These calculated values have been blurred a little, so none is exact

{"compound": "wurtzite GaN", "system": "1NN complex of Cd substituting for Ga with a single Mn atom replacing Ga", "method": "approximate HSE06", "transition level for -1/-2 relative to the VBM [eV]": 1.95}
{"compound": "2H-WS2", "space_group": "P63/mmc", "system": "Ta_W-V_W pair", "method": "approximate HSE06", "remark": "Ta_W–v_W(-3) may not be converged", "ε(-2/-3) referenced to the valence band edge [eV]": 1.18}
{"compound": "bulk 2H-MoS2", "system": "nearest-neighbor pair of a vacant Mo site and substitutional W on the Mo sublattice", "method": "approximate HSE06", "remark": "W_Mo–v_Mo(-3) may not be converged", "-2/-3 ionization level above the VBM [eV]": 1.11}
{"compound": "cubic GaAs", "system": "nearest-neighbor pair of Cu at a Ga site and C in place of one As atom", "method": "approximate HSE06", "-2/-3 charge-state transition energy above the VBM [eV]": 1.44}